Surrogate-model predictions for materials that may not exist (not calculations).

At the ML-r²SCAN level, As8 Be1 Cd1 Si4 Zn2 (space group Cc) shows an elastic constant (C12) of 48 GPa.